Predictions of a model fitted to DFT for possibly hypothetical materials.

ML-r2SCAN run on Y2RhCu3Zn4 (P3, No. 143) finished: ε2^inter(2 eV) = 13.5
ML-r2SCAN run on CrZn12 (I4/mmm, No. 139) finished: volume-normalised absorption cross-section of a small spherical particle in water over 400–700 nm = 7.60 μm²/μm³
ML-r2SCAN+rVV10 and r2SCAN run on Ba6In2Te3Se2S4 (P63mc, No. 186) finished: band center of the strongest IR absorption = 225 cm-1
ML-r2SCAN run on Ir2GeO (P3121, No. 152) finished: volume-normalised absorption cross-section of a small spherical particle in water over 400–700 nm = 12.2 μm²/μm³
ML-r2SCAN run on BaSiF6 (Fm-3m, No. 225) finished: elastic anisotropy index Aᵁ = 13.7
ML-r2SCAN run on Ba2PdIrO6 (I4/m) finished: electron effective mass in the ab plane = 2.42 m0
ML-r2SCAN+U run on CaMnS2O8 (I-4m2) finished: me* along c = 0.72 m0
ML-r2SCAN run on HfMnAuAl (P4/nmm, No. 129) finished: minimum reflectance of the dip = 44.7 %
ML-r2SCAN+rVV10 run on Y5GaS4 (I4/m, No. 87) finished: spectral width of the indefinite-permittivity range = 0.000 eV
ML-r2SCAN+U and HSE06 run on Ca2(PO4)Cl (Pna21, No. 33) finished: maximum longitudinal piezoelectric strain coefficient = 6.6 pC/N
ML-r2SCAN and r2SCAN+rVV10 run on Al2BiP (I-42d, No. 122) finished: ε_ion = 2.06
ML-r2SCAN+rVV10 run on C5H5PCuN3O2 (P21/c, No. 14) finished: compressional wave velocity = 3.79 km s⁻¹